Compound & Space group & Theory & Remark & Predicted band gap [eV] \\
\hline
BiLuO2 & No. 166 & ML-HSE06 & - & 0.00 \\
La2AgGa & Fm-3m & ML-HSE06 & - & 0.00 \\
Na2PbGeS4 & No. 154 & an ML model of an optimally tuned hybrid with spin-orbit coupling & - & 3.22 \\
CuPd2CaSi & No. 166 & ML-HSE06 & - & 0.00 \\
ReK2N3 & No. 63 & ML-HSE06 & - & 1.49 \\
SrPb15O16 & Cm & ML-HSE06+D3 & - & 2.58 \\
GeSb2Se4 & R3m & ML-HSE06 & - & 0.22 \\
Mg2HgS3 & Cmc21 & ML-DD-RSH-CAM with spin-orbit coupling & - & 3.72 \\
RhBO3 & R-3c & ML-DD-r²SCANH with spin-orbit coupling & - & 3.19 \\
Mg2GeSe2I2 & No. 166 & ML-G0W0 with spin-orbit coupling & - & 2.18 \\
SnSrRb2O4 & No. 82 & ML-HSE06 & - & 4.01 \\
Fr2Li2As2S6 & C2/m & ML-HSE06 & - & 2.80 \\
SnBeAsP & No. 1 & an ML model of an optimally tuned hybrid with spin-orbit coupling & - & 1.35 \\
Li2CuSbS4 & No. 121 & ML-HSE06 & - & 1.94 \\
ordered FrCsK0.5Rb0.5LaF6 & No. 14 & ML-HSE06 & - & 7.71 \\
Ni3MgSe3O & No. 186 & ML-HSE06 & - & 1.28 \\
Ge5Si & No. 55 & ML-HSE06 & - & 0.88 \\
Cr2Ca5Cl12 & No. 2 & ML-HSE06 & - & 3.03 \\
BaCu2SnS4 & C2 & ML-HSE06 & - & 1.88 \\
Ag2Mg2Lu5Sr3Na3F30 & No. 143 & ML-HSEsol & - & 5.82 \\
Bi2O5Te & No. 64 & ML-HSE06 & - & 3.13 \\
PtCsS & No. 71 & ML-HSE06 & - & 0.33 \\
BeSiS3 & No. 136 & ML-DD-r²SCANH with spin-orbit coupling & - & 4.27 \\
PrAl3C3 & P-6m2 & ML-HSE06 & 4f levels left out & 0.36 \\
Sn2Bi2S5 & No. 164 & ML-HSE06 & - & 0.69 \\
GaCsS2 & No. 15 & an ML model of an optimally tuned hybrid with spin-orbit coupling & - & 5.33 \\
TaTlCs2Se4 & No. 121 & ML-HSE06 & - & 3.07 \\
ordered SrZr0.6Ti0.4O3 & No. 35 & ML-GW (G₀W₀@r²SCAN) & - & 4.42 \\
Cs2CrI4 & I4/mmm & ML-HSE06 & - & 0.00 \\
Bi2Ca3Si3O12 & No. 230 & ML-G0W0 with spin-orbit coupling & - & 4.91 \\
Sr2La5Ni3Bi9 & I4/mmm & ML-HSE06 & - & 0.00 \\
HgYPo2 & Pnma & ML-HSE06+D3 & - & 0.69 \\